About these data: all values are estimated by a machine-learned model of the named method and are neither calculated nor measured. Some random noise has been added.

The predicted best-site segregation energy (interface minus semiconductor interior) for the amorphous ScTaO4/Si(001) interface with one In atom in place of a host Si atom (remark: an idealized interface; a learned potential made the glass), using ML-estimated r2SCAN, is 0.18 eV.
What does ML-estimated HSE06 give for the binding energy of the added interstitial of the N interstitial bound to a monovacancy with one Mg substituted in its first shell in germanium (remark: all defects neutral)? 3.5 eV.
Checked the ML-estimated r2SCAN relaxed work of separation (impurity left on the energetically preferred surface) for a film of Os(0001) on GeO2(110) (rutile structure) with H at 0.58 monolayer coverage at the interface (remark: not checked against measurements) and got 0.06 J/m2.
Density functional theory with ML-estimated HSE06 puts the binding energy for La occupying one Ge site with a single Mg atom replacing Ge as its nearest neighbour in germanium (remark: all defects neutral) at about 2.3 eV.
Next is Bi(0001)/WO3(-101) (monoclinic tungsten trioxide structure) with 9.7 atoms/nm² of B between film and substrate (remark: this method failed a lab check: a work of adhesion's change between two substrates), where ML-estimated r2SCAN+rVV10 puts the relaxed work of separation (impurity left on the energetically preferred surface) at about 0.40 J/m2.
